{"formula": "Y2C contact to Si(111), with Sn segregated at the interface", "xc": "ML-r2SCAN with HSE06 band edges", "remark": "this method failed a lab check", "electron barrier [eV]": 0.35}
{"formula": "RhPb2 contact to Ge(110)", "xc": "ML-r2SCAN with HSE06 band edges", "remark": "this method failed a lab check", "electron barrier [eV]": 0.63}
{"formula": "TiSi2 on c-BN(110)", "xc": "ML-r2SCAN with HSE06 band edges", "remark": "this method failed a lab check", "electron barrier [eV]": 2.93}
{"formula": "PtGe2 contact to 3C-SiC(001)", "xc": "ML-r2SCAN with HSE06 band edges", "remark": "this method failed a lab check", "electron barrier [eV]": 0.62}
{"formula": "Pt2Sn3 contact to GaN(000-1)", "xc": "ML-r2SCAN with HSE06 band edges", "remark": "this method failed a lab check", "electron barrier [eV]": 1.66}
{"formula": "ZrOs contact to ZnO(10-10)", "xc": "ML-r2SCAN with HSE06 band edges", "remark": "this method failed a lab check", "electron barrier [eV]": -0.23}
{"formula": "ScNi2Ga contact to diamond(001)", "xc": "ML-r2SCAN with HSE06 band edges", "remark": "this method failed a lab check", "electron barrier [eV]": 4.07}
{"formula": "Rh2Si on AlSb(001)", "xc": "ML-r2SCAN with HSE06 band edges", "remark": "this method failed a lab check", "electron barrier [eV]": 1.00}
{"formula": "PtSn4 contact to 3C-SiC(001)", "xc": "ML-r2SCAN with HSE06 band edges", "remark": "this method failed a lab check", "electron barrier [eV]": 0.55}
{"formula": "ZrPd3 contact to Ge(001)", "xc": "ML-r2SCAN with HSE06 band edges", "remark": "this method failed a lab check", "electron barrier [eV]": 0.56}
{"formula": "LaZn contact to Si(110)", "xc": "ML-r2SCAN with HSE06 band edges", "remark": "this method failed a lab check", "electron barrier [eV]": 0.44}
{"formula": "CaAu5 on AlN(10-10)", "xc": "ML-r2SCAN with HSE06 band edges", "remark": "this method failed a lab check", "electron barrier [eV]": 2.69}
{"formula": "V3Sb contact to GaN(10-10)", "xc": "ML-r2SCAN with HSE06 band edges", "remark": "this method failed a lab check", "electron barrier [eV]": 0.72}
{"formula": "AuGa on c-BN(110)", "xc": "ML-r2SCAN with HSE06 band edges", "remark": "this method failed a lab check", "electron barrier [eV]": 2.33}
{"formula": "WN contact to c-BN(001)", "xc": "ML-r2SCAN with HSE06 band edges", "remark": "this method failed a lab check", "electron barrier [eV]": 3.43}
{"formula": "CuAl contact to Si(111), with C segregated at the interface", "xc": "ML-r2SCAN with HSE06 band edges", "remark": "this method failed a lab check", "electron barrier [eV]": 0.55}